Surrogate-model predictions

crystal; functional; remark; result
Fm-3m Au(111) on P63/mmc Hf2S(0001); ML-estimated r2SCAN+rVV10; -; work of separation per unit area 3.95 J/m²
TaMoN(001)/ThP(100) junction; ML-estimated r2SCAN+rVV10; -; work of separation per unit area 1.34 J/m²
AgAlTe2(101)/BaSe3(100) junction; ML-estimated r2SCAN+rVV10; -; work of separation per unit area 0.35 J/m²
NbGe2(0001)/K2Te(111) junction; ML-estimated r2SCAN+rVV10; this method failed a lab check: work of separation; work of separation per unit area 0.44 J/m²
Pnma SrHfO3(101) on Fd-3m Ge(100); ML-estimated r2SCAN+rVV10; -; work of separation per unit area 1.12 J/m²
MgCu2(110)/MgAu(100) junction; ML-estimated r2SCAN+rVV10; -; work of separation per unit area 2.64 J/m²
Rh(110)/Cu6Sn5(001) junction; ML-estimated r2SCAN+rVV10; -; work of separation per unit area 3.8 J/m²
film of Rh(111) on TiAl-ended Ti3AlC(111) (antiperovskite structure); ML-estimated r2SCAN+rVV10; this method has passed no lab check, and failed one on pairs that react; interface separation energy 5.83 J/m²
Nb3Te4(10-10)/fcc Co(111) junction; ML-estimated r2SCAN+rVV10; -; work of separation per unit area 1.86 J/m²
FeNi(101)/CuInS2(101) junction; ML-estimated r2SCAN+rVV10; this method failed a lab check: work of separation; work of separation per unit area 1.98 J/m²
Fe(110)/SrO2(001) junction; ML-estimated r2SCAN+rVV10; this method failed a lab check: work of separation; work of separation per unit area 4.12 J/m²
bcc W(100)/ScGe(010) junction; ML-estimated r2SCAN+rVV10; -; work of separation per unit area 3.28 J/m²